Machine-learning estimates, not calculations

surrogate r2SCAN+rVV10 predicts that Pm-3m NdB6(111) on P-3m1 Tm2O2S(0001) (remark: this method failed a lab check: work of separation) has an interfacial work of separation of 1.48 J/m².
surrogate r2SCAN+rVV10 gives LiZn(111) [Fd-3m] on top of Sn(101) [I4<sub>1</sub>/amd] an interfacial work of separation of 1.36 J/m².
surrogate r2SCAN+rVV10 gives Hf(0001)/WSi-terminated W<sub>5</sub>Si<sub>3</sub>(110) (remark: this method has passed no lab check, and failed one on pairs that react) an interfacial work of separation of 4.4 J/m².
surrogate r2SCAN+rVV10 predicts that Ca<sub>2</sub>Si(011) [Pnma] on top of PtS(112) [P4<sub>2</sub>/mmc] has an interfacial work of separation of 2.58 J/m².
surrogate r2SCAN+rVV10 predicts that Fd-3m YNi2(111) on Fm-3m VH2(111) has an interfacial work of separation of 2.62 J/m².
surrogate r2SCAN+rVV10 predicts that Ti(0001) [P6<sub>3</sub>/mmc] on top of BaSe(100) [Fm-3m] (remark: this method failed a lab check: work of separation) has an interfacial work of separation of 1.22 J/m².
surrogate r2SCAN+rVV10 predicts that Mg<sub>3</sub>NF<sub>3</sub>(100) [Pm-3m] on top of Rb<sub>2</sub>P<sub>3</sub>(001) [Fmmm] has an interfacial work of separation of 0.36 J/m².
surrogate r2SCAN+rVV10 predicts that Ta<sub>2</sub>GaC(0001) [P6<sub>3</sub>/mmc] on top of TiTe<sub>2</sub>(0001) [P-3m1] has an interfacial work of separation of 1.83 J/m².
surrogate r2SCAN+rVV10 predicts that LaMg(110) [Pm-3m] on top of InGaN<sub>2</sub>(100) [Pmc2<sub>1</sub>] [wurtzite (11-20)] (remark: this method failed a lab check: work of separation) has an interfacial work of separation of 2.54 J/m².
surrogate r2SCAN+rVV10 predicts that Ni<sub>5</sub>Ge<sub>3</sub>(110) [C2] on top of ZrS<sub>2</sub>(0001) [P-3m1] (remark: this method failed a lab check: work of separation) has an interfacial work of separation of 1.05 J/m².
surrogate r2SCAN+rVV10 predicts that NdHg(110) [Pm-3m] on top of CaCN<sub>2</sub>(01-12) [R-3m] (remark: this method failed a lab check: work of separation) has an interfacial work of separation of 1.11 J/m².
surrogate r2SCAN+rVV10 gives Pt<sub>3</sub>Sn(111)/zinc blende-structured BN(110) (remark: this method failed its lab check) an interfacial work of separation of 1.04 J/m².
surrogate r2SCAN+rVV10 gives Fm-3m LuS(100) on I4/mmm Sr2ZnN2(110) (remark: this method failed a lab check: work of separation) an interfacial work of separation of 1.46 J/m².
surrogate r2SCAN+rVV10 gives Fm-3m Ag(111) on Fm-3m Al(100) an interfacial work of separation of 2.04 J/m².
surrogate r2SCAN+rVV10 predicts that Ni<sub>3</sub>Si(110) [Pm-3m] on top of AgInSe<sub>2</sub>(110) [I-42d] (remark: this method failed a lab check: work of separation) has an interfacial work of separation of 2.2 J/m².
surrogate r2SCAN+rVV10 predicts that Ru(0001) [P6<sub>3</sub>/mmc] on top of Nb<sub>3</sub>Au(110) [Pm-3n] has an interfacial work of separation of 5.44 J/m².